Compound; Symmetry; Functional; B0 [GPa]
TmTi2O5; Pbam; ML-r2SCAN+U; 179
orthorhombic Rb2BO2(OH); Pnma; ML-DFT (r2SCAN); 32.6
La2Zr2CN3; Pmma; ML-DFT (r2SCAN); 169
tetragonal Hf3TaZn2Fe4Ag; P4/mmm; ML-DFT (r2SCAN); 132
monoclinic yttrium manganese silicide (YMnSi2); P2_1/m; ML-DFT (r2SCAN); 96
orthorhombic barium magnesium gold nitride (Ba4Mg4Au3N); Imma; ML-DFT (r2SCAN); 36.4
MgBeSn2P4; I-4; ML-r2SCAN+rVV10; 72
tetragonal Ba9Ge4O17; I-4; ML-DFT (r2SCAN); 72